Surrogate-model predictions

At the estimated r2SCAN+rVV10 level, rhombohedral MoS2(0001) on top of TiO2(101) (P42/mnm) shows a work of separation per unit area of 0.4 J/m^2.
At the estimated r2SCAN+rVV10 level, Ni3S2(01-12) on top of Zr3Te(110) shows a work of separation per unit area of 4.4 J/m^2.
At the estimated r2SCAN+rVV10 level, TiGa3(101) on top of Sb2TeSe2(0001) (remark: this method failed a lab check: work of separation) shows a work of separation per unit area of 0.9 J/m^2.
According to estimated r2SCAN+rVV10, Nb4O5(201) on top of K2PdCl6(111) (remark: this method failed a lab check: work of separation) has a work of separation per unit area of 1.7 J/m^2.
According to estimated r2SCAN+rVV10, Li(110) on top of hexagonal GaN(10-10) (remark: this method failed a lab check: work of separation) has a work of separation per unit area of 1.8 J/m^2.
According to estimated r2SCAN+rVV10, C2/c LiTa3O8(110) on P2/c MgWO4(110) has a work of separation per unit area of 1.3 J/m^2.
At the estimated r2SCAN+rVV10 level, LaRu2(110) on top of Cs2Se3(010) (remark: this method failed a lab check: work of separation) shows a work of separation per unit area of 1.6 J/m^2.
According to estimated r2SCAN+rVV10, P63/mmc Ru(10-11) on R-3m RbTbSe2(10-14) (remark: this method failed a lab check: work of separation) has a work of separation per unit area of 1.6 J/m^2.
At the estimated r2SCAN+rVV10 level, MnO(100) on top of LiBr(100) shows a work of separation per unit area of 0.4 J/m^2.
According to estimated r2SCAN+rVV10, Fd-3m LiZn(110) on Pnma Mg2SiO4(010) (remark: this method failed a lab check: work of separation) has a work of separation per unit area of 1.5 J/m^2.
At the estimated r2SCAN+rVV10 level, VFeSb(110) on top of MgO(100) shows a work of separation per unit area of 0.8 J/m^2.
According to estimated r2SCAN+rVV10, the interface between Os(0001) and InTaO4(010) (remark: this method failed a lab check: a work of adhesion's change between two substrates) has an interface separation energy of 1.9 J/m^2.
At the estimated r2SCAN+rVV10 level, P63/mmc YCuO2(11-20) on I4/mmm Ba2SnO4(001) shows a work of separation per unit area of 1.3 J/m^2.
According to estimated r2SCAN+rVV10, NbPd3(001) on top of YIr2(100) has a work of separation per unit area of 5.1 J/m^2.
At the estimated r2SCAN+rVV10 level, ZnIn2Se4(100) on top of Pb2ZrTiO6(110) [perovskite (100)] shows a work of separation per unit area of 0.3 J/m^2.
At the estimated r2SCAN+rVV10 level, the interface between Cu(111) and Zr-terminated SrZrO3(010) (remark: this method failed a lab check: a work of adhesion's change between two substrates) shows an interface separation energy of 1.2 J/m^2.
At the estimated r2SCAN+rVV10 level, P4/mmm CuAu(110) on P63/mmc MoTe2(0001) (remark: this method failed a lab check: work of separation) shows a work of separation per unit area of 0.9 J/m^2.
At the estimated r2SCAN+rVV10 level, R-3c LaAlO3(10-14) on Fm-3m Cs2SnCl6(110) shows a work of separation per unit area of 0.3 J/m^2.
According to estimated r2SCAN+rVV10, NiGe(001) on top of TaS2(0001) has a work of separation per unit area of 1.1 J/m^2.
According to estimated r2SCAN+rVV10, Sr2Nb5O9(001) on top of LiGa(100) has a work of separation per unit area of 1.7 J/m^2.
At the estimated r2SCAN+rVV10 level, bcc W(100) on top of ThP(100) shows a work of separation per unit area of 3.2 J/m^2.
According to estimated r2SCAN+rVV10, MgPd(100) on top of CuBS2(101) (remark: this method failed a lab check: work of separation) has a work of separation per unit area of 1.8 J/m^2.
At the estimated r2SCAN+rVV10 level, the interface between Ni(001) and HfGeO4(112) (remark: this method failed a lab check: a work of adhesion's change between two substrates) shows an interface separation energy of 2.2 J/m^2.
At the estimated r2SCAN+rVV10 level, YGe(010) on top of RbDyS2(11-20) (remark: this method failed a lab check: work of separation) shows a work of separation per unit area of 1.2 J/m^2.